ML-r²SCAN predicts that Sc2IrPt3Si4 in P-4m2, #115 has an rms Fermi velocity ⟨v_F²⟩^(1/2) of 5.3 ×10⁵ m/s.
ML-r²SCAN predicts that Hf2Ni2Cu2SbAl in P-4m2, #115 has an rms Fermi velocity ⟨v_F²⟩^(1/2) of 4.7 ×10⁵ m/s.
ML-r²SCAN predicts that LaPtAgZr2 in P4/nmm, #129 has an rms Fermi velocity ⟨v_F²⟩^(1/2) of 4.0 ×10⁵ m/s.
ML-r²SCAN predicts that La2In5Cu5 in Pmmm, #47 has an rms Fermi velocity ⟨v_F²⟩^(1/2) of 6.7 ×10⁵ m/s.
ML-r²SCAN gives CuAuMo3 in Cmc2_1, #36 an rms Fermi velocity ⟨v_F²⟩^(1/2) of 4.4 ×10⁵ m/s.
ML-r²SCAN gives LiPb2PtO6 in P2_1/c, #14 an rms Fermi velocity ⟨v_F²⟩^(1/2) of 2.1 ×10⁵ m/s.
ML-r²SCAN gives VNiRuPt in Pmmm, #47 an rms Fermi velocity ⟨v_F²⟩^(1/2) of 4.2 ×10⁵ m/s.
ML-r²SCAN+rVV10 gives Bi4Ge3Te in Pm, #6 an rms Fermi velocity ⟨v_F²⟩^(1/2) of 6.4 ×10⁵ m/s.